{"compound": "Ru3 Sc1 V2(100)", "space_group": "P4/mmm, #123", "method": "ML-DFT (r2SCAN)", "E_surf [J m-2]": 2.52}
{"compound": "ScRuGa2", "space_group": "Fm-3m", "system": "(100) surface", "method": "ML-DFT (r2SCAN)", "E_surf [J m-2]": 1.25}
{"compound": "Ag1 Pt3(100)", "space_group": "Pm3̄m, #221", "method": "ML-RPBE", "E_surf [J m-2]": 1.29}
{"compound": "Al1 Zr3(210)", "space_group": "Pm3̄n, #223", "method": "ML-DFT (PBEsol)", "E_surf [J m-2]": 1.91}
{"compound": "Cs3 S8 Sn1 U3(101̄4)", "space_group": "R3̄m, #166", "method": "ML-r²SCAN+rVV10", "E_surf [J m-2]": 0.44}
{"compound": "N2 Se1 Sr4(101)", "space_group": "I4₁/amd, #141", "method": "ML-r²SCAN+rVV10", "E_surf [J m-2]": 0.74}
{"compound": "Ag1 Nb1 Zn6(001)", "space_group": "P4/mmm, #123", "method": "ML-DFT (r2SCAN)", "E_surf [J m-2]": 1.27}
{"compound": "Ag1 In1 Mg2 Te4(201̄)", "space_group": "Cm, #8", "method": "ML-DFT (r2SCAN)", "E_surf [J m-2]": 0.33}
{"compound": "La2 Si3(130)", "space_group": "Imm2, #44", "method": "ML-r²SCAN+rVV10", "E_surf [J m-2]": 1.06}
{"compound": "Al6 Ca6 Fe2 Li1 Ni3(301̄)", "space_group": "C2, #5", "method": "ML-DFT (r2SCAN)", "E_surf [J m-2]": 0.94}
{"compound": "Ac1 As1 Pt1(110)", "space_group": "P2₁3, #198", "method": "ML-DFT (r2SCAN)", "E_surf [J m-2]": 0.95}
{"compound": "Cr2 Ga1 Mo3 Rh2(110)", "space_group": "Fm3̄m, #225", "method": "ML-DFT (r2SCAN)", "E_surf [J m-2]": 2.37}